Machine-learning estimates, not calculations

surrogate r2SCAN gives Cu on the Si site paired with a Si vacancy, q = -2 in 4H-SiC a rate-limiting migration barrier of 3.32 eV. ML-r2SCAN gives interstitial bismuth diffusion in In2O3 (space group Ia-3) (bixbyite, charge +3) a diffusion barrier of 1.59 eV. surrogate r2SCAN gives Ni-site Ge with an adjacent Ni vacancy in NiSi (orthorhombic) a migration energy of 2.3 eV. ML-HSE06 gives the interstitial C atom in charge state +4 in ZrSiO4 (zircon-type) a migration barrier of 1.92 eV. ML-predicted r2SCAN predicts that F on interstitial sites, q = +1 in Si2N2O (space group Cmc21) (orthorhombic) has a migration enthalpy of 1.26 eV. ML-predicted HSE06 gives the +1 state of interstitial H atoms in MoS2 (bulk 2H) a migration energy of 0.58 eV. ML-r2SCAN predicts that Ta in interstitial configuration [+1] in rhombohedral LaAlO3 has an energy barrier for diffusion (excluding formation) of 1.39 eV. ML-r2SCAN predicts that the interstitial Pd atom [0] in zinc-blende GaAs has a migration barrier of 0.32 eV.